compound & symmetry & system & functional & remark & result \\
\hline
orthorhombic La2SnBi & Pmmn, no. 59 & - & ML-r²SCAN+rVV10 & - & square root of the mean-square Fermi velocity 3.93 ×10⁵ m/s \\
rhombohedral Dy6Al3In2S10 & R-3m, no. 166 & - & ML-r2SCAN meta-GGA & - & interband ε2 at 1 eV 10.1 \\
tetragonal FeNbC & P4/nmm, no. 129 & - & ML-r2SCAN meta-GGA & - & square root of the mean-square Fermi velocity 3.92 ×10⁵ m/s \\
monoclinic CaGe5Br12 & C2/m, no. 12 & - & ML-r²SCAN+rVV10 shifted to the HSE06 gap & - & photon energy hν at the 10 per micron onset of direct absorption 3.77 eV \\
Bi2O3 & P21/c & S on O's site, in the growth that favours it most & ML-r²SCAN with HSE06 band edges & further charges may be stable & defect formation energy at the valence band maximum (q = 0) 1.48 eV \\
monoclinic TlVO3 & Pc, no. 7 & - & ML-r²SCAN with spin–orbit coupling & - & electronic band gap at the r2SCAN+SOC level 2.84 eV \\
Hf (0001) on HfSi (111) (FeB structure) & - & - & ML-r²SCAN+rVV10 & this method failed a lab check & adhesion energy Wad (capped at twice the metal's surface energy) 3.75 J/m2 \\
hexagonal B2OSeF2 & P63/m, no. 176 & - & ML-r2SCAN meta-GGA & - & estimated hydrostatic deformation potential of the gap (dE_g/dlnV) 0.58 eV \\
monoclinic CoNiF5 & C2/c, no. 15 & - & ML-r²SCAN+U & - & estimated rate of change of the minimum vertical gap with the natural logarithm of volume 1.12 eV \\
OAl2In9 & P6/mmm & - & ML-r2SCAN meta-GGA & - & reflectance at a wavelength of 450 nm 84.5 % \\
monoclinic CsTmP4O12·6H2O & C2/c, no. 15 & temperature: 300 K & ML-r2SCAN meta-GGA & - & phonon thermal conductivity κph in grains of size 100 nm 0.99 W m-1 K-1 \\
monoclinic Y6Ge2BiB3 & C2/m, no. 12 & - & ML-r²SCAN+rVV10 & - & ΔEf with SOC -0.67 eV atom⁻¹ \\
orthorhombic Ca2Ni9Ga & Cmmm, no. 65 & - & ML-r2SCAN meta-GGA & - & ρλ figure of merit along the worst transport axis 17.0 ×10⁻¹⁶ Ω m² \\
orthorhombic GeZrRu10 & Pmmm, no. 47 & - & ML-r2SCAN meta-GGA & - & lightness (L*) 86.1 \\
hexagonal Ag2PdTe & P63/mmc, no. 194 & - & ML-r2SCAN meta-GGA & - & estimated E_gap with SO coupling 0.00 eV \\
triclinic BaCa7Mn6Ti2O23 & P1, no. 1 & - & ML-r²SCAN+U & - & ρλ figure of merit along the worst transport axis 172 ×10⁻¹⁶ Ω m² \\
C10Rb4Cl4N2O2 & C2/c & - & ML-r²SCAN with spin–orbit coupling & - & electronic band gap at the r2SCAN+SOC level 2.76 eV \\
orthorhombic Sr2Ca2BeZnBi4 & Cmc21, no. 36 & - & ML-r²SCAN+rVV10 and r²SCAN & - & maximum thickness-mode electromechanical coupling coefficient k_t² 2.52 % \\
trigonal Ga3Pd4Al2 & P-3m1, no. 164 & - & ML-r2SCAN meta-GGA & - & interband ε2 at 1.5 eV 10.6 \\
InAs0.875Sb0.125/In0.125Al0.8125Ga0.0625As on GaAs(001) & - & - & ML-HSE06 with spin–orbit coupling & - & estimated bandgap of In0.125Al0.8125Ga0.0625As 1.89 eV \\
GeTaS3 & Pnma & - & ML-r²SCAN+rVV10 & - & interband ε2 at 5 eV 8.7 \\
Sc4PdFe2Al & Cm & - & ML-r2SCAN meta-GGA & - & optical absorption per unit volume of a small spherical particle in water between 400 and 700 nm 17.5 μm²/μm³ \\
SrGa4 (101) [I4/mmm] deposited on HfRu (110) [Pm-3m] & - & - & ML-r²SCAN+rVV10 & - & work function difference (SrGa4 minus HfRu) -0.60 eV \\
cubic Te3Sn2Si3P6 & I-43m, no. 217 & antimony substitutional on phosphorus (Sb_P) & ML-DD-RSH-CAM & further charges may be stable & trap depth Ec − Et (-/0) 0.15 eV \\
orthorhombic Cu2ZnGe & Pmmn, no. 59 & - & ML-r2SCAN meta-GGA & - & Q_LSP (−ε′/ε″) at 633 nm 0.40 \\
Sc2PtZn & P4/mmm & - & ML-r2SCAN meta-GGA & - & interband ε2 at 0.75 eV 31.3 \\
monoclinic Ca7Ni12ReO32 & Cm, no. 8 & - & ML-r²SCAN+U & - & estimated hydrostatic deformation potential of the gap (dE_g/dlnV) 0.10 eV \\
Nb5Al3Ga2O20 & Cmm2 & - & ML-r²SCAN+U and HSE06 & - & total infrared absorption intensity 39169 km/mol \\
orthorhombic Sc3Mg3Ge2 & Cmcm, no. 63 & - & ML-r2SCAN meta-GGA & - & electrical resistivity times electron mean free path (ρ·λ) for transport along the best axis 21.9 ×10⁻¹⁶ Ω m² \\
Ta4Co5As5 & I-4 & O on As's site & ML-r²SCAN with HSE06 band edges & further charges may be stable & trap depth Ec − Et (-/0) 0.74 eV \\
Zr3TiC4 & R-3m & neutral C vacancy & ML-r2SCAN meta-GGA & - & change in total cell magnetization due to one vacancy 0.003 μ_B \\
Pb (111) on IrSi (011) (MnP structure) & - & - & ML-r²SCAN+rVV10 & - & equilibrium interface separation deq 2.11 Å \\